Surrogate-model predictions

| formula | symmetry | case | theory | result |
|---|---|---|---|---|
| beta-Ga2O3 | C2/m | vacancy of Ga next to interstitial Cr | ML-predicted HSE | complex binding energy for V_Ga^+1 + Cr_i^+2 -> (V_Ga–Cr_i)^+3 (positive if bound) 3.18 eV |
| β-silicon nitride | - | (Be_i + Cd_Si) complex | ML-HSE | complex binding energy for Cd_Si^-1 + Be_i^+2 -> (Cd_Si–Be_i)^+1 (positive if bound) 2.18 eV |
| boron nitride | #216 | (C_i + Na_B) complex | surrogate HSE | complex binding energy for p-type limit, E_F = E_v (positive if bound) 2.19 eV |
| rhombohedral LaAlO3 | R-3c | Cu on Al's site next to Nb on Al's site | estimated HSE | complex binding energy for neutral pair from neutral constituents (positive if bound) 5.05 eV |
| α-Al2O3 | R-3c | K on Al's site next to Sr on Al's site | surrogate HSE | complex binding energy for K_Al^-2 + Sr_Al^-1 -> (K_Al–Sr_Al)^-3 (positive if bound) -0.32 eV |
| rutile TiO2 | P42/mnm | F on O's site next to Ni on Ti's site | estimated HSE | complex binding energy for E_F = E_v + E_g/2 (positive if bound) 0.25 eV |
| alpha-quartz germanium dioxide | #152 | (Se_O + P_Ge) complex | surrogate HSE | complex binding energy for P_Ge^+1 + Se_O^+1 -> (P_Ge–Se_O)^+2 (positive if bound) -0.85 eV |
| sphalerite-type cadmium telluride | - | (Sn_Cd + Br_Te) complex | ML-predicted HSE | complex binding energy for Br_Te^+1 + Sn_Cd^0 -> (Br_Te–Sn_Cd)^+1 (positive if bound) 0.52 eV |
| m-hafnium oxide | - | (O_i + Se_O) complex | surrogate HSE | complex binding energy for Se_O^0 + O_i^-2 -> (Se_O–O_i)^-2 (positive if bound) 0.53 eV |
| wurtzite gallium nitride | - | (Hf_Ga + Fe_Ga) complex | surrogate HSE | complex binding energy for neutral pair from neutral constituents (positive if bound) 1.14 eV |
| wurtzite zinc oxide | #186 | (Co_i + La_Zn) complex | ML-predicted HSE | complex binding energy for p-type limit, E_F = E_v (positive if bound) -1.25 eV |
| 2H-molybdenum disulfide | - | (N_i + V_S) complex | surrogate HSE | complex binding energy for V_S^0 + N_i^0 -> (V_S–N_i)^0 (positive if bound) 2.09 eV |
| c-silicon | - | (Ni_i + Cl_i) complex | estimated HSE | complex binding energy for neutral pair from neutral constituents (positive if bound) 0.32 eV |
| cubic yttrium oxide | - | (Te_O + B_Y) complex | ML-estimated HSE | complex binding energy for B_Y^-2 + Te_O^0 -> (B_Y–Te_O)^-2 (positive if bound) 2.07 eV |
| 4H-silicon carbide | - | (Li_i + V_C) complex | ML-HSE | complex binding energy for V_C^-1 + Li_i^+1 -> (V_C–Li_i)^0 (positive if bound) 2.36 eV |
| 2H-tungsten disulfide | #194 | (La_W + Cd_W) complex | ML-predicted HSE | complex binding energy for Cd_W^0 + La_W^+1 -> (Cd_W–La_W)^+1 (positive if bound) 1.37 eV |